Surrogate-model predictions for known or invented materials (not first-principles results)

Q: What does ML-r2SCAN give for Sc4Ir3Sn (space group R-3m)?
A: The shear modulus of elasticity is 44.8 GPa.

Task: estimate the ML-r2SCAN result for Hf5Ge2Si2 (space group Pnma, orthorhombic).
Answer: shear modulus of elasticity 83 GPa

Q: What does ML-r2SCAN+rVV10 give for Ga7Zn3Al2Mg3 (space group P-42m, tetragonal)?
A: The shear modulus of elasticity is 24.6 GPa.

Q: What does ML-r2SCAN give for PbNi2Ho2 (space group Cmmm, orthorhombic)?
A: The shear modulus of elasticity is 32.3 GPa.